ML-r2SCAN+rVV10 gives NaLiCdGeS4 [P21] a rigidity modulus of 14 GPa.
ML-HSE06 predicts that Li3Cr3(PO4)4 [P1] has an ε∞ of 3.1.
ML-r2SCAN gives Pb solute in Ag at 400 K a grain boundary segregation free energy of -0.3 eV.
ML-r2SCAN predicts that MgIrSn [P4/nmm] has an intraband plasma frequency of 4.5 eV.
ML-r2SCAN predicts that Tl deposited on a-HfSiO4 (remark: a learned potential made the glass) has a work of separation with slabs frozen at the interface geometry of 0.2 J/m².
ML-r2SCAN+U+rVV10 and HSE06 predicts that BaFeF5 [C2/c] has an ε∞ of 2.3.
an ML model of the study of a defect (r2SCAN, against HSE06's band edges) gives the H_i defect in ordered AlSb0.5P0.5 [I-42d] (remark: further charges may be stable) a formation energy of the defect with the Fermi level at mid-gap, under growth conditions that favour it of 1.7 eV.
ML-r2SCAN+rVV10 with HSE06 band edges gives Pt(110) [Fm-3m]/CdZnTe2(001) [P-4m2] [zincblende (100)] (remark: this method failed a lab check) an Ec − EF at the interface of 1.0 eV.